# Neural-network predictions for materials that may not exist (not first-principles results)

We ran ML-r2SCAN on Cs4Be3O5 [C2/c] and found that its lattice vibrational free energy at 100 K is 59.0 meV per atom.